Estimated by a model fitted to DFT

Formula & Theory & Remark & Work of separation W_sep [J/m2] \\
\hline
tetragonal iron platinum (100) on top of orthorhombic AlGaN2(010) [wurtzite (10-10)] & estimated r²SCAN+rVV10 & this method failed a lab check: work of separation & 2.15 \\
I4/mmm Rb2HgO2(001) on Pm-3m ScF3(100) & estimated r²SCAN+rVV10 & - & 0.27 \\